According to ML-DFT-r2SCAN, La2O(CN2)2 [P1, No. 1] has a mean electron mass of 2.06 electron masses. According to ML-DFT-r2SCAN, Pt3Sn4 [R-3m, No. 166] has a bulk modulus of 122 GPa. According to ML-DFT-HSE06, C3H10N10O2 [P-1, No. 2] has an electronic permittivity of 2.71. According to ML-DFT-r2SCAN, BaCeCd3P8 [P41212] (remark: without LO-TO splitting) has a top optical phonon of 435 cm⁻¹.